# Learned estimates of DFT results for known or invented materials (not simulated directly)

ML-DFT-r2SCAN run on non-crystalline Mg0.39Si0.38Al0.23O1.495 (remark: a learned potential made the glass) finished: formation energy per atom = -2.97 eV per atom
ML-DFT-r2SCAN run on amorphous Fe45B39Co16 (remark: a learned potential made the glass; the modulus is about 15% above a fully relaxed glass's) finished: tensile modulus = 223 GPa
ML-DFT-r2SCAN run on RbAlO2 in Pbca finished: mh = 6.2 m0
ML-r2SCAN+rVV10 with HSE06 band edges run on Fr2NaYH6 in Fm-3m, H vacancy (remark: further charges may be stable) finished: (−/0) acceptor level above the valence band = 3.88 eV
ML-r2SCAN+rVV10 run on GeS in Pnma, (201) surface, from the bulk band edges finished: ionization energy = 5.23 eV
ML-DFT-r2SCAN run on KYMgSeS2 in R3m finished: mh = 1.00 m0
ML-r2SCAN with HSE06's shift run on non-crystalline Y0.72Si0.28OxNy (N/(N+O) = 0.18) (remark: a learned potential made the glass; this method failed a lab check) finished: predicted E_Tauc = 4.33 eV
ML-r2SCAN+rVV10 run on amorphous P75Si21Zr4 oxide (remark: a learned potential made the glass) finished: formation energy per atom = -2.44 eV per atom
ML-DFT-r2SCAN run on Zn7CuPt2O12 in C2 finished: bulk modulus = 162 GPa
ML-DFT-r2SCAN run on non-crystalline Si0.88Mg0.08Ti0.04OxNy (N/(N+O) = 0.39) (remark: a learned potential made the glass) finished: predicted band gap (tail states included) = 2.25 eV
ML-DFT-r2SCAN run on amorphous ZrO2 covered by crystalline MoZr, interfacial oxygen 2 nm⁻² (remark: a learned potential made the glass; this method failed a lab check) finished: effective work function of the metal on the dielectric = 3.63 eV
ML-r2SCAN+rVV10 run on C13H11BrF3NO4 in P-1, no. 2 finished: mh = 12.5 m0